fcc Cu(100) deposited on cubic AgSbF₆(100) by ML-r2SCAN+rVV10 (remark: this method failed a lab check) -> work of separation 0.86 J/m²
WN deposited on c-BN(110) by ML-r2SCAN with HSE06 band edges (remark: this method failed a lab check) -> electron barrier 3.64 eV
N₂Sc₄Se₃ (C2/m) by ML-r2SCAN -> static dielectric constant 18.5
Al₂O₃ (Pbcn), Mg_Al by an ML model of the study of a defect (r2SCAN, against HSE06's band edges) (remark: further charges may be stable) -> defect's formation energy in mid-gap, under the growth that favours it 0.39 eV
Sb (R-3m), dilute S solute by ML-r2SCAN+rVV10 -> heat of solution from its element 0.23 eV
melt-quenched amorphous Ge₃₉S₁₃Si₁₀Te₃₈ by ML-r2SCAN+rVV10 (remark: a learned potential made the glass) -> density 4.72 g/cm³
Br₆HgOs (P4̄3m) by ML-r2SCAN+rVV10 -> mean electron effective mass 5.1 m_e
AgAlTe₄Zn₂ (I4̄2m), Sb_Te by ML-r2SCAN+rVV10 with HSE06 band edges (remark: further charges may be stable) -> transition level above valence band (0/-1) 0.53 eV